Calculated results with some random noise added

cubic yttrium oxide (#206), substitutional F impurity at the O site complexed with a substitutional Ge impurity at the Y site (F_{O}–Ge_{Y}) by approximate HSE06 hybrid DFT => transition level (0/+2) above E_v 3.67 eV
indium phosphide, substitutional Si impurity at the In site complexed with a H interstitial (Si_{In}–H_{i}) by approximate HSE06 hybrid DFT => complex binding energy (> 0 is attractive) for (Si_{In}–H_{i}) (q = +2) formed from Si_{In} (q = +1) + H_{i} (q = +1) -0.64 eV
hafnium silicate (#141), interstitial Al (Al_{i}) diffusion, zircon-type, +3 charge state by approximate r2SCAN meta-GGA => migration barrier E_m in the [0 0 1] direction 0.57 eV
cadmium telluride, substitutional P impurity at the Te site complexed with a Cd vacancy defect (P_{Te}–v_{Cd}) by approximate HSE06 hybrid DFT (remark: the host may rearrange around P_Te–v_Cd(0); P_Te–v_Cd can rearrange into a lower defect) => complex binding energy (> 0 is attractive) for neutral defects 1.09 eV
polar orthorhombic hafnium oxide (#29), substitutional C impurity at the O site complexed with a substitutional Ti impurity at the Hf site (C_{O}–Ti_{Hf}) by approximate HSE06 hybrid DFT => complex binding energy (> 0 is attractive) for (C_{O}–Ti_{Hf}) (q = -4) formed from C_{O} (q = -2) + Ti_{Hf} (q = -2) -1.37 eV
ordered Hf0.5Zr0.5O2 (#7), substitutional Al impurity at the Hf site complexed with a substitutional N impurity at the O site (Al_{Hf}–N_{O}), an ordered alloy by approximate HSE06 hybrid DFT => complex binding energy (> 0 is attractive) for (Al_{Hf}–N_{O}) (q = +1) formed from Al_{Hf} (q = -1) + N_{O} (q = +2) 1.47 eV
monoclinic ZrO2 (P21/c), N on O's site next to Y on Zr's site by approximate HSE06 hybrid DFT => transition level (-2/+1) below E_c 3.05 eV
magnesium oxide, substitutional Na impurity at the Mg site complexed with a substitutional Ti impurity at the Mg site (Na_{Mg}–Ti_{Mg}) by approximate HSE06 hybrid DFT => complex binding energy (> 0 is attractive) for (Na_{Mg}–Ti_{Mg}) (q = 0) formed from Na_{Mg} (q = -1) + Ti_{Mg} (q = +1) 0.32 eV
gallium nitride, substitutional C impurity at the Ga site complexed with a Ga vacancy defect (C_{Ga}–v_{Ga}) by approximate HSE06 hybrid DFT => complex binding energy (> 0 is attractive) for (C_{Ga}–v_{Ga}) (q = +1) formed from C_{Ga} (q = +1) + v_{Ga} (q = 0) 1.45 eV
IGZO (#10), substitutional Li impurity at the Zn site complexed with a F interstitial (Li_{Zn}–F_{i}), an ordered alloy by approximate HSE06 hybrid DFT (remark: Li_Zn–F_i(0) can rearrange into a lower defect; Li_Zn–F_i can rearrange into a lower defect; F_i can rearrange into a lower defect) => complex binding energy (> 0 is attractive) for (Li_{Zn}–F_{i}) (q = 0) formed from Li_{Zn} (q = 0) + F_{i} (q = 0) 0.66 eV
yttrium oxyfluoride (#166), interstitial Cr (Cr_{i}) diffusion, rhombohedral, +3 charge state, unpaired electrons: 3 by approximate r2SCAN meta-GGA (remark: r2SCAN's barrier changed by +0.56 eV from the smaller supercell to the larger, so it may not be converged in the cell's size; In r2SCAN the search met a form with two or more host atoms on other elements' sites, 2.6 eV under the path's top) => migration energy barrier E_m parallel to the (0 0 1) plane 3.96 eV
fluorite calcium fluoride, Ca vacancy defect complexed with a Ca vacancy defect (v_{Ca}–v_{Ca}) by approximate HSE06 hybrid DFT (remark: v_Ca–v_Ca(-3) may not be converged) => complex binding energy (> 0 is attractive) for (v_{Ca}–v_{Ca}) (q = -3) formed from v_{Ca} (q = -2) + v_{Ca} (q = -1) -0.58 eV
CuAu-I ordered In0.5Ga0.5As, substitutional Te impurity at the As site complexed with a H interstitial (Te_{As}–H_{i}), an ordered alloy by approximate HSE06 hybrid DFT (remark: the host may rearrange around Te_As–H_i(0)) => complex binding energy (> 0 is attractive) for (Te_{As}–H_{i}) (q = 0) formed from Te_{As} (q = +1) + H_{i} (q = +1) + 2 e⁻ 0.05 eV
4H-SiC (P63mc), interstitial H by approximate HSE06 hybrid DFT => transition level (-1/+1) above E_v 2.07 eV
Si2N2O (Cmc21), P migration by the interstitial mechanism, orthorhombic, charge +1 by approximate HSE06 hybrid DFT => migration barrier E_m in the [0 0 1] direction 1.25 eV
zinc-blende GaAs (F-43m), As on Ga's site next to In on Ga's site by approximate HSE06 hybrid DFT => complex binding energy (> 0 is attractive) for (As_{Ga}–In_{Ga}) (q = 0) formed from As_{Ga} (q = 0) + In_{Ga} (q = 0) 0.05 eV